Values estimated by a neural network:

Compound & Space group & System & Theory & Remark & Result \\
\hline
melt-quenched amorphous As13Sb6Si51Te30 & - & - & ML-DFT-r2SCAN & a learned potential made the glass & static dielectric constant ε0 14.5 \\
Hf2Ni2AlSb & I-42d & - & ML-DFT-HSE06 & - & estimated band gap 0.66 eV \\
SbBO4 & I4mm & for T = 300 K & ML-DFT-r2SCAN & - & lattice contribution to thermal conductivity in the isotopically pure limit 22.2 W/m·K \\
Y6IrO12(0001) & R-3 & from the bulk band edges & ML-DFT-r2SCAN & - & ionization energy 5.99 eV \\
ScTi4(0001) & R-3m & - & ML-RPBE & - & S adsorption energy (RPBE) -3.51 eV \\
Sb3H4N4Na2O7 & P21/m & - & ML-r2SCAN+rVV10 & - & me* 2.45 m_0 \\
CrFe4Co & P4/mmm & single Co ↔ Fe site swap, charge: 0 & ML-DFT-r2SCAN & - & formation energy of a close antisite pair -0.17 eV \\
nickel mononitride (NiN) & Pnma & - & ML-DFT-r2SCAN & - & average linear thermal expansion coefficient at 300 K 8.3 ppm/K \\
cubic perovskite NaMoO3(210) & - & - & ML-r2SCAN+rVV10 & - & E_vac − EF 3.83 eV \\
NbNiIn & F-43m & - & ML-DFT-r2SCAN & without LO-TO splitting & maximum zone-center phonon frequency (no LO-TO splitting) 239 cm⁻¹ \\
monolayer BiOCl on graphite & - & - & ML-r2SCAN+rVV10 with HSE06 band edges & this method failed a lab check & ΦBn -0.01 eV \\
Sr5Ge2N6 & C2/c & point defect Al_{Sr} & ML-r2SCAN with HSE06 band edges & further charges may be stable & trap level Et − Ev (+/0) 2.35 eV \\